Please note that all values here are machine-learned estimates of the indicated method's results, not actual calculations or measurements. Some random noise has been added.

Entry for F at the C position paired with an interstitial Co atom in zinc-blende SiC: ML-HSE06 binding energy (positive if they attract) (between neutral defects) = 3.1 eV.
ML-HSE06 | F replacing P paired with H replacing P (FP–HP) in GaP | pair binding energy (neutral pair from neutral constituents, > 0 is attractive) | 2.0 eV
ML-HSE06 predicts the pairing energy (neutral pair from neutral constituents, energy released on pairing) for Br on As's site next to H on As's site in CuAu-type InGaAs2 (an ordered alloy) to be 1.08 eV.
With the ML-HSE06 functional, the Eb (neutral pair from neutral constituents, positive = bound) for interstitial Cr paired with interstitial vanadium in wurtzite gallium mononitride works out to 2.43 eV.
In the ML-HSE06 description of Br on the Se sublattice as a nearest neighbour of the C_Se substitutional defect in ML MoSe2 (remark: all defects neutral), the pair binding energy is 1.5 eV.
System: an Al–Re defect pair (Al_Hf–Re_Zr) in ordered Hf0.5Zr0.5O2 (Pc, modeled as an ordered alloy); functional: ML-HSE06; pair binding energy for neutral defects (isolated defects minus complex): 1.67 eV.
Applied to the (Va_{Ga}–P_{Ga}) defect complex in GaN, ML-HSE06 gives the binding energy (positive if they attract) (between neutral defects) as about 4.33 eV.
For the pair binding energy (positive = bound) for neutral defects of a vacancy of Zr next to B on Zr's site in HfZrO4 (Pc, an ordered alloy), ML-HSE06 yields 0.3 eV.
Within the ML-HSE06 approximation, the complex binding energy for neutral defects (positive means attraction) for a nearest-neighbor Ca_In–O_i pair in CuAu-I ordered InGaAs2 (P-4m2, no. 115, ordered alloy structure) takes the value 0.8 eV.
System: the arsenic–boron complex (As_Y–B_i) in cubic yttrium sesquioxide; functional: ML-HSE06; binding energy (positive if they attract) (between neutral defects): 3.7 eV.
The ML-HSE06 result for the association energy for neutral pair from neutral constituents (positive if bound) of a vacancy of In next to Ni on In's site in bixbyite In2O3 (Ia-3) is about 0.89 eV.
The ML-HSE06 number for the Eb (neutral pair from neutral constituents, isolated defects minus complex) of the Sb_Ga–v_P pair in GaP (gallium phosphide) is 2.8 eV.
The ML-HSE06 data give the pair binding energy (positive = bound) for neutral pair from neutral constituents for Cr on C's site next to Ga on C's site in C (Fd-3m) as 0.7 eV.
Result for a Na–vacancy defect pair (Naᵢ–V_Sc) in C-type Sc₂O₃, ML-HSE06 level, Eb for neutral pair from neutral constituents (energy cost of separating the pair): about 6.98 eV.
At the ML-HSE06 level, the binding energy of the complex (positive = bound) for neutral defects for the silicon–vacancy complex (SiZn–VIn) in IGZO (InGaZnO$_4$) (P2/m, an ordered alloy) is 4.48 eV.
Result for the nearest-neighbour configuration of an extra Al atom on the monolayer and Re substituting for Te in ML MoTe2, ML-HSE06 level, pair binding energy (neutral charge states, negative if unbound): 2.0 eV.
As for the Ni_i–Ru_C pair in C (#227), the binding energy (positive if they attract) (between neutral defects) with ML-HSE06 comes out at 4.61 eV.
